Estimated by a model fitted to DFT

crystal, space group, case, functional, remark, result
HfZrO4, Pc, "Fe on Zr's site next to Lu on Zr's site, an ordered alloy", ML-estimated HSE06 hybrid DFT, -, "complex binding energy (neutral defects, positive if bound) 0.57 eV"
zinc-blende indium(III) phosphide, -, "interstitial germanium (Ge_i) diffusion, neutral", ML-r2SCAN meta-GGA, -, migration barrier 0.81 eV
bixbyite yttria, -, tantalum–hafnium defect pair (Ta_Y–Hf_Y), surrogate HSE06 hybrid DFT, -, "complex binding energy ((Hf_Y-Ta_Y)^{+} from Hf_Y^{+} + Ta_Y^{0}, positive if bound) 0.17 eV"
diamond-cubic germanium, -, nickel–lithium defect pair (Ni_i–Li_i), ML-estimated HSE06 hybrid DFT, -, "complex binding energy ((Li_i-Ni_i)^{+} from Li_i^{+} + Ni_i^{0}, positive if bound) 0.11 eV"
α-SnO, -, Hf on Sn's site next to Re on Sn's site, ML-HSE06 hybrid DFT, -, "complex binding energy ((Hf_Sn-Re_Sn)^{2+} from Hf_Sn^{0} + Re_Sn^{2+}, positive if bound) 0.11 eV"
β-Ga2O3, C2/m, C on O's site next to Cd on Ga's site, ML-predicted HSE06 hybrid DFT, -, "complex binding energy ((C_O-Cd_Ga)^{2-} from C_O^{-} + Cd_Ga^{-}, positive if bound) -0.74 eV"
quartz-type germania, -, manganese–silicon defect pair (Mn_i–Si_Ge), ML-HSE06 hybrid DFT, -, "complex binding energy (E_F at midgap, positive if bound) 0.08 eV"
MgO, Fm-3m, Se on O's site next to interstitial C, ML-predicted HSE06 hybrid DFT, -, "complex binding energy (neutral defects, positive if bound) 0.45 eV"
4H-silicon carbide, P6_3mc, fluorine–aluminum defect pair (F_C–Al_Si), ML-predicted HSE06 hybrid DFT, -, "complex binding energy ((Al_Si-F_C)^{0} from Al_Si^{-} + F_C^{+}, positive if bound) 1.39 eV"
orthorhombic disilicon dinitride oxide, -, "interstitial magnesium (Mg_i) diffusion, neutral", ML-HSE06 hybrid DFT, -, migration barrier 0.84 eV
diamond cubic Si, Fd-3m, Ag on Si's site next to interstitial Si, ML-HSE06 hybrid DFT, -, "complex binding energy ((Ag_Si-Si_i)^{0} from Ag_Si^{0} + Si_i^{0}, positive if bound) 3.09 eV"
monoclinic HfO2, P21/c, "Sc on Hf's site next to interstitial vanadium (V, which isn't a vacancy)", estimated HSE06 hybrid DFT, shallow levels aren't counted, acceptor ionization energy (0/−) 4.3 eV
hexagonal lanthana, P-3m1, sodium–germanium defect pair (Na_La–Ge_La), ML-HSE06 hybrid DFT, shallow levels aren't counted, transition level ε(−/3−) measured from the VBM 3.61 eV
zinc-blende cadmium telluride, -, "diffusion of the F_Te-V_Te complex, +3 charge state", ML-r2SCAN meta-GGA, -, migration barrier 1.1 eV
beta-Si3N4, P63/m, Be on Si's site next to Mg on Si's site, ML-estimated HSE06 hybrid DFT, -, "complex binding energy (neutral defects, positive if bound) 1.29 eV"
hafnium orthosilicate (HfSiO4), I4_1/amd, rhenium–magnesium defect pair (Re_Hf–Mg_Hf), ML-predicted HSE06 hybrid DFT, -, "complex binding energy (E_F at the CBM, positive if bound) -2.13 eV"